Predictions of a model fitted to DFT for known or invented materials (not first-principles results)

DySc3S6 (P61), (10-10) surface, from the bulk band edges by ML-r2SCAN meta-GGA (remark: 4f levels left out) → ionization energy 5.7 eV
Co(VO)2(PO4)2(010) surface (P21/c), from the bulk band edges by ML-r²SCAN+U → ionization energy 6.5 eV
PbCl2-type calcium fluoride(001) surface, from the bulk band edges by ML-HSE06 hybrid DFT → ionization energy 8.9 eV
ThPdSn (F-43m), (110) surface, from the bulk band edges by ML-HSE06 hybrid DFT → ionization energy 3.9 eV
AgAuS3(11-1) surface (P21/c), from the bulk band edges by ML-HSE06 hybrid DFT → ionization energy 5.9 eV
ZnBeO2(010) surface (Pmc21), from the bulk band edges by ML-HSE06 hybrid DFT → ionization energy 7.4 eV
Cs2Pb2O3 (I213), (111) surface, from the bulk band edges by ML-r2SCAN meta-GGA → ionization energy 3.2 eV
Ni2ZnSi2O7(110) surface (C2/c), from the bulk band edges by ML-r2SCAN meta-GGA → ionization energy 7.5 eV